{"formula": "a-Al₀.₇₁Si₀.₂₉O₀.₉₆N₀.₄₅", "xc": "ML-r2SCAN+rVV10", "remark": "a learned potential made the glass", "density [g/cm³]": 3.02}
{"formula": "amorphous Ta48Zn40Hf12 oxide", "xc": "ML-r2SCAN+rVV10", "remark": "a learned potential made the glass", "density [g/cm³]": 7.53}
{"formula": "amorphous Zr79Si12Hf6Ta3 oxide", "xc": "ML-r2SCAN+rVV10", "remark": "a learned potential made the glass", "density [g/cm³]": 5.49}
{"formula": "W₆₇Cu₂₄Hf₉ metallic glass", "xc": "ML-r2SCAN meta-GGA", "remark": "a learned potential made the glass", "density [g/cm³]": 16.27}
{"formula": "a-ZnO-SnO₂-WO₃-Y₂O₃ (29.3 mol% SnO₂, 19.6 mol% WO₃ and 8.7 mol% Y₂O₃, balance ZnO)", "xc": "ML-r2SCAN+rVV10", "remark": "a learned potential made the glass", "density [g/cm³]": 6.26}
{"formula": "amorphous Pd53Te40La7 oxide", "xc": "ML-r2SCAN+rVV10", "remark": "a learned potential made the glass", "density [g/cm³]": 5.76}
{"formula": "amorphous Ta oxynitride with 46% N", "xc": "ML-r2SCAN+rVV10", "remark": "a learned potential made the glass", "density [g/cm³]": 8.91}
{"formula": "a-Se₄₆Ge₂₈Sb₂₆", "xc": "ML-r2SCAN+rVV10", "remark": "a learned potential made the glass", "density [g/cm³]": 5.10}
{"formula": "a-Ge₀.₈₃Si₀.₁₇O₂", "xc": "ML-r2SCAN+rVV10", "remark": "a learned potential made the glass", "density [g/cm³]": 3.38}
{"formula": "amorphous GeO₂/K₂O-doped ZrO₂ (11.7 mol% GeO₂ and 6.4 mol% K₂O)", "xc": "ML-r2SCAN+rVV10", "remark": "a learned potential made the glass", "density [g/cm³]": 5.09}
{"formula": "amorphous Sn74W14Ga12 oxide", "xc": "ML-r2SCAN+rVV10", "remark": "a learned potential made the glass", "density [g/cm³]": 6.47}
{"formula": "amorphous Y56Si38B6 oxide", "xc": "ML-r2SCAN+rVV10", "remark": "a learned potential made the glass", "density [g/cm³]": 4.12}
{"formula": "a-Hf₀.₆Zr₀.₄O₁.₀₈N₀.₆₁", "xc": "ML-r2SCAN+rVV10", "remark": "a learned potential made the glass", "density [g/cm³]": 8.21}
{"formula": "Co₃₈B₃₇Fe₁₅Nb₁₀ metallic glass", "xc": "ML-r2SCAN meta-GGA", "remark": "a learned potential made the glass", "density [g/cm³]": 7.67}
{"formula": "a-SiO₂-ZrO₂-Bi₂O₃ (22.2 mol% ZrO₂ and 5.8 mol% Bi₂O₃, balance SiO₂)", "xc": "ML-r2SCAN+rVV10", "remark": "a learned potential made the glass", "density [g/cm³]": 3.46}
{"formula": "amorphous Ti83Bi9Nb8 oxide", "xc": "ML-r2SCAN+rVV10", "remark": "a learned potential made the glass", "density [g/cm³]": 4.57}
{"formula": "amorphous Na74In14Ge12 oxide", "xc": "ML-r2SCAN+rVV10", "remark": "a learned potential made the glass", "density [g/cm³]": 3.83}
{"formula": "amorphous Ga50Ca50 oxynitride with 34% N", "xc": "ML-r2SCAN+rVV10", "remark": "a learned potential made the glass", "density [g/cm³]": 4.05}
{"formula": "amorphous Si58B42 oxynitride with 31% N", "xc": "ML-r2SCAN+rVV10", "remark": "a learned potential made the glass", "density [g/cm³]": 2.23}
{"formula": "amorphous Al54Ti32Sc14 oxide", "xc": "ML-r2SCAN+rVV10", "remark": "a learned potential made the glass", "density [g/cm³]": 3.54}
{"formula": "amorphous Sb44S48Se8", "xc": "ML-r2SCAN+rVV10", "remark": "a learned potential made the glass", "density [g/cm³]": 4.38}
{"formula": "amorphous Sr51Ba33Hf16 oxide", "xc": "ML-r2SCAN+rVV10", "remark": "a learned potential made the glass", "density [g/cm³]": 5.50}
{"formula": "a-As₅₂Te₄₈", "xc": "ML-r2SCAN+rVV10", "remark": "a learned potential made the glass", "density [g/cm³]": 5.32}
{"formula": "amorphous Al₂O₃/Lu₂O₃-doped HfO₂ (12.9 mol% Al₂O₃ and 4.7 mol% Lu₂O₃)", "xc": "ML-r2SCAN+rVV10", "remark": "a learned potential made the glass", "density [g/cm³]": 8.42}